Estimated by a model fitted to DFT

Crystal; Space group; System; Theory; Remark; Result
bixbyite In2O3; -; first-neighbour pair formed by an interstitial Fe atom and one Sn atom in place of a host In atom; estimated HSE06; -; binding energy of the pair in charge state +1 -0.02 eV
rutile GeO2; -; Br_O-W_Ge pair; estimated HSE06; -; association energy for Br_O(+1) + W_Ge(0) → Br_O–W_Ge(+1) 0.31 eV
cubic BN; -; substitutional S on the N site adjacent to one P atom in place of a host B atom; ML-estimated HSE06; -; fixed-charge binding energy for P_B(0) + S_N(+1) → P_B–S_N(+1) 0.51 eV
HfO2; Pca21; W on Hf's site next to interstitial Fe; ML-HSE06; shallow levels aren't counted; -2/-3 level, VBM-referenced 5.04 eV
diamond cubic Si; Fd-3m; B substituting for Si and a single Ag atom replacing Si side by side; ML-HSE06; shallow levels aren't counted; ε(+1/0) referenced to the valence band edge 0.08 eV
diamond-cubic Ge; Fd-3m; single Sr atom replacing Ge directly beside the As_Ge substitutional defect; surrogate HSE06; -; neutral complex dissociation energy 1.44 eV
4H-SiC; -; complex of Be substituting for Si and substitutional Ni on the Si sublattice; ML-estimated HSE06; shallow levels aren't counted; energy of the 0/-1 transition above the valence band top 0.65 eV
wurtzite GaN; -; Sr_Ga-Ga_i complex; ML-HSE06; -; energy released by the reaction Sr_Ga(-1) + Ga_i(+1) → Sr_Ga–Ga_i(0) 0.98 eV
zinc-blende GaAs; -; niobium replacing a gallium atom beside chlorine replacing an arsenic atom; estimated HSE06; shallow levels aren't counted; +2/+1 thermodynamic level (from VBM) 0.91 eV
hexagonal La2O3; -; interstitial Ni beside substitutional W on the La sublattice; ML-estimated HSE06; -; pair binding energy (W_La(+1) + Ni_i(0) → W_La–Ni_i(+1)) 0.8 eV
LaAlO3; R-3c; Fe interstitial in charge state +2, rhombohedral; ML-HSE06; -; migration enthalpy 2.03 eV
rock-salt MgO; -; Cd substituting for Mg adjacent to substitutional Cl on the O site; ML-predicted HSE06; -; binding energy in the neutral charge state 0.99 eV